Surrogate-model predictions.

Q: What does ML-r2SCAN give for La$_4$InRh [Cmcm]?
A: The maximum plasma frequency is 2.7 eV.

Task: estimate the ML-r2SCAN result for TiTaB$_2$ [Pmc2$_1$].
Answer: maximum plasma frequency 6.1 eV

Task: estimate the ML-r2SCAN result for Sr$_2$NiCuSc$_2$ [Ibam].
Answer: maximum plasma frequency 2.9 eV

Q: What does ML-r2SCAN give for Ba$_4$GaAg [P4/mmm]?
A: The maximum plasma frequency is 2.9 eV.

Q: What does ML-r2SCAN give for Sc$_{16}$Mn$_4$Fe$_3$Ni$_9$ [P4/m]?
A: The maximum plasma frequency is 3.3 eV.

Q: What does ML-r2SCAN give for CaLaCu [P6$_3$/mmc]?
A: The maximum plasma frequency is 3.2 eV.

Task: estimate the ML-r2SCAN result for Ta$_2$Nb$_3$GaPt$_3$ [P6$_3$mc].
Answer: maximum plasma frequency 2.5 eV

Q: What does ML-r2SCAN give for Mg$_5$MoRh$_6$ [Immm]?
A: The maximum plasma frequency is 4.0 eV.

Task: estimate the ML-r2SCAN result for SrPt$_{12}$ [I4/mmm].
Answer: maximum plasma frequency 4.7 eV

Task: estimate the ML-r2SCAN result for ZrCuGaRe [P4/nmm].
Answer: maximum plasma frequency 5.0 eV

Task: estimate the ML-r2SCAN result for PrHf$_2$P$_3$ [P$\bar{3}$m1].
Answer: maximum plasma frequency 4.9 eV

Q: What does ML-r2SCAN give for Ac$_4$AuSn$_2$ [Cmcm]?
A: The maximum plasma frequency is 2.2 eV.

Q: What does ML-r2SCAN give for Sr$_2$LaSi$_4$ [Immm]?
A: The maximum plasma frequency is 4.2 eV.

Task: estimate the ML-r2SCAN result for HfRhGe [Amm2].
Answer: maximum plasma frequency 3.4 eV

Q: What does ML-r2SCAN give for YMg$_{11}$ [I4$_1$/amd]?
A: The maximum plasma frequency is 3.6 eV.

Task: estimate the ML-r2SCAN result for Ni$_5$Ga$_2$As [Amm2].
Answer: maximum plasma frequency 4.4 eV

Q: What does ML-r2SCAN give for Li$_2$Co$_3$Ti$_3$ [P$\bar{6}$m2]?
A: The maximum plasma frequency is 3.0 eV.

Q: What does ML-r2SCAN give for Sc$_3$AuIn$_2$ [P4/mmm]?
A: The maximum plasma frequency is 4.0 eV.

Q: What does ML-r2SCAN give for La$_6$ZnBa$_5$ [P2/m]?
A: The maximum plasma frequency is 1.8 eV.

Q: What does ML-r2SCAN give for Zr$_3$ScSnRh$_4$Au$_3$ [P4/mmm]?
A: The maximum plasma frequency is 4.0 eV.

Q: What does ML-r2SCAN give for ScMg$_2$Au$_3$ [P4/mmm]?
A: The maximum plasma frequency is 6.7 eV.

Task: estimate the ML-r2SCAN result for Mg4Mn9Nb7Rh8 [P3m1].
Answer: maximum plasma frequency 1.7 eV

Q: What does ML-r2SCAN give for GaW$_2$B$_2$ [P4/mbm]?
A: The maximum plasma frequency is 5.6 eV.

Q: What does ML-r2SCAN give for SrZnGa [Cmc2$_1$]?
A: The maximum plasma frequency is 3.7 eV.

Q: What does ML-r2SCAN give for As$_5$GeS$_5$ [C2/m]?
A: The maximum plasma frequency is 3.3 eV.

Q: What does ML-r2SCAN give for Al$_2$ScC$_6$ [P6/mmm]?
A: The maximum plasma frequency is 6.8 eV.

Q: What does ML-r²SCAN+rVV10 give for BaSr$_2$Y$_5$In$_2$O$_2$ [P4/mmm]?
A: The maximum plasma frequency is 2.3 eV.

Q: What does ML-r2SCAN give for Hf$_4$N [Cmmm]?
A: The maximum plasma frequency is 4.0 eV.

Task: estimate the ML-r2SCAN result for Zr$_3$P$_4$ [C2/m].
Answer: maximum plasma frequency 2.8 eV

Q: What does ML-r2SCAN give for Sc$_6$MgCu$_5$ [Cmmm]?
A: The maximum plasma frequency is 4.1 eV.

Q: What does ML-r2SCAN give for CsCe$_3$Cu$_4$Si$_4$ [R$\bar{3}$m]?
A: The maximum plasma frequency is 2.0 eV.

Task: estimate the ML-r2SCAN result for Bi$_2$CoPd$_4$P$_3$ [P$\bar{4}$m2].
Answer: maximum plasma frequency 4.0 eV